formula, theory, remark, work of separation [J/m²]
SrAg₅ (10-10) [P6/mmm] grown on Ti₂AlN (0001) [P6₃/mmc], ML-r2SCAN+rVV10, this method failed a lab check, 3.10
Si₃Ge (210) [P-4m2] [diamond structure (310)] grown on CaTe (100) [Fm-3m], ML-r2SCAN+rVV10, this method failed a lab check, 0.63
Pnma Na2S5(011) on Im-3m Fe(110), ML-r2SCAN+rVV10, this method failed a lab check, 2.67
BaSiO₃ (001) [P2₁2₁2₁] grown on Ga₂AsP (100) [P-4m2] [zincblende (110)], ML-r2SCAN+rVV10, this method failed a lab check, 0.67
P42/mnm IrO2(100) on P21/m ZrS3(001), ML-r2SCAN+rVV10, this method failed a lab check, 0.49
F-43m ZnS(110) on P-31m CaSb2O6(10-11), ML-r2SCAN+rVV10, this method failed a lab check, 0.77
"In (101) [I4/mmm] grown on NiSb (0001) [P6₃/mmc], lattice match 4", ML-r2SCAN+rVV10, this method failed a lab check, 2.52
"YOF (0001) [R-3m] grown on Nb₅Se₄ (100) [I4/m], lattice match 3", ML-r2SCAN+rVV10, this method failed a lab check, 0.36